# Values estimated by a neural network for materials that may not exist

Compound & Symmetry & Method & Mass per unit volume [g/cc] \\
\hline
La$_{8}$BH$_{17}$C$_{8}$ & I4$_{1}$/a, no. 88 & ML-r²SCAN+rVV10 & 4.66 \\
YCr$_{4}$B$_{4}$ & I4$_{1}$/acd, no. 142 & ML-r2SCAN & 5.84 \\